# ML estimates for possibly hypothetical materials

[ML-r²SCAN+rVV10 with HSE06 band edges] monolayer ZrSe2 on IrO2(110) (remark: this method failed a lab check): n-type SBH = 0.71 eV
[ML-r2SCAN] Mg12VNi28Ir21Rh6 in I4/mmm: E_f = -0.20 eV atom⁻¹